amorphous Sb6Te94 | ML-r2SCAN+rVV10 (remark: a learned potential made the glass) | mass per unit volume: 5.81 g cm⁻³
Sn₄Pd₁₅V (space group No. 123) | ML-r²SCAN | plasma frequency ωp: 2.15 eV
InTi₅Sb₂ (space group No. 140) | ML-r2SCAN, quasi-harmonic to first order | r2SCAN-calculated average linear thermal expansivity at T = 300 K: 10.0 ×10⁻⁶ K⁻¹
CdAg₂O₄ (space group No. 88) | ML-r²SCAN (remark: without LO-TO splitting) | highest optical phonon frequency at Γ: 616 cm-1
monolayer GaS/WSi₂(110) | ML-r2SCAN+rVV10 with HSE06 band edges (remark: this method failed a lab check) | electron Schottky barrier: 0.59 eV
Cu₃YSr₂O₆(001) surface (space group No. 123) | ML-r²SCAN | surface energy γ: 1.08 J/m²
monolayer SnSe2 on TaC(100) | ML-r2SCAN+rVV10 | unrelaxed work of adhesion: 1.24 J/m²
PtBe (space group Pm-3m), (100) surface | ML-RPBE | RPBE adsorption energy of C: 3.03 eV
HInFe₄O₈ (space group No. 216) | ML-r²SCAN (remark: without LO-TO splitting) | highest optical phonon frequency at Γ: 1797 cm-1
HgPb₂₆S₂₇ (space group No. 225), interstitial S | an ML model of the study of a defect (r2SCAN+rVV10, against HSE06's band edges) (remark: further charges may be stable) | defect formation energy E_f (EF at midgap, most favorable chemical potentials): 1.01 eV
amorphous Zn₀.₉Si₀.₁O₁.₁/4H-SiC insulator-semiconductor interface | ML-r2SCAN with hybrid band edges (remark: a learned potential made the glass; this method failed a lab check) | CBM of Zn₀.₉Si₀.₁O₁.₁ relative to 4H-SiC: -1.46 eV
LaTaPdSn (space group P-3m1) | ML-r²SCAN | shear modulus G: 34.4 GPa
non-crystalline 85.4SrO–12.4Ta₂O₅–2.2GeO₂ (mol%) | ML-r²SCAN (remark: a learned potential made the glass) | total dielectric constant (electronic + ionic): 14.0
nickel containing dissolved scandium at 550 kelvin | ML-r²SCAN | Gibbs free energy of grain boundary segregation: -0.95 eV
β-Al₁.₅In₀.₂₅Ga₀.₂₅O₃/β-Al₀.₅In₀.₂₅Ga₁.₂₅O₃ heterostructure on β-Al₀.₇₅Ga₁.₂₅O₃(001) | an ML model of a dielectric-dependent hybrid + SOC (remark: this method failed a lab check) | VBM of β-Al₁.₅In₀.₂₅Ga₀.₂₅O₃ relative to β-Al₀.₅In₀.₂₅Ga₁.₂₅O₃: -0.36 eV
non-crystalline Nb₀.₇₃Hf₀.₂₇O₁.₉₉₅N₀.₂₄₇ | ML-r2SCAN with HSE06's shift (remark: a learned potential made the glass; this method failed a lab check) | estimated optical band gap (Tauc): 3.70 eV
non-crystalline Sb₅₂Ga₈S₂₃Te₁₇ | ML-r2SCAN+D3 (remark: a learned potential made the glass) | estimated band gap excluding tail states: 1.12 eV
Sn₁₀Ni₅Sm₂Pr₃ (space group No. 2), neutral Ni vacancy defect, Ni-rich | ML-r²SCAN | formation energy E_f: 0.78 eV
Pd6Au2Bi (space group C2/m) | ML-r²SCAN | formation enthalpy: -0.14 eV per atom
K₈GeO₆(21-30) surface (space group No. 185), from the bulk band edges | ML-r²SCAN | E_vac − E_VBM: 2.14 eV
X₁-La₂SiO₅(100)/rhombohedral Al₂O₃(01-12) stack | ML-r2SCAN+rVV10 with HSE06 band edges | VBM of La₂SiO₅ relative to Al₂O₃: 0.17 eV
ZnSr₂TeO₆(210) surface (space group No. 225) | an ML model of the study of adsorption in HSE06 (starting from r2SCAN's structures) | adsorption energy E_ads of OH calculated with the HSE06 hybrid functional: 1.00 eV
ZnNiIrPd4Au (space group R-3m), (10-110) surface | ML-r²SCAN | WF: 4.98 eV
non-crystalline 62Bi₂O₃–38Nb₂O₅ (mol%) | ML-r2SCAN+rVV10 (remark: a learned potential made the glass) | mass per unit volume: 7.07 g cm⁻³
Ru₇Sc₈Te₂(001) surface (space group No. 28) | ML-r²SCAN | surface energy γ: 0.34 J/m²
Ti₅Ta₂C₂N₅(010) surface (space group No. 71) | ML-r²SCAN | surface energy γ: 1.54 J/m²
VCuSe₄ (space group No. 13) | ML-HSE | estimated band gap Eg: 0.00 eV
Ru₅V₆Ta (space group No. 71) | ML-r²SCAN | formation enthalpy: -0.30 eV per atom
Ta₄ScC₄ (space group No. 164), neutral Ta vacancy defect, Ta-rich | ML-r²SCAN | formation energy E_f: 4.67 eV
CaLiBr₅(102) surface (space group No. 62) | ML-r²SCAN | E_vac − E_VBM: 6.76 eV
non-crystalline Sc₀.₄Si₀.₃₁Al₀.₂Ti₀.₀₉O₁.₂₃₆N₀.₃₀₉ | an ML model of a learned potential | density (d): 3.25 g cm⁻³
Sr-ended SrZrO₃(010) (orthorhombic perovskite type) covered by Sn(100) | ML-r2SCAN+rVV10 (remark: this method failed a lab check) | ideal work of separation (W_sep): 0.67 J/m²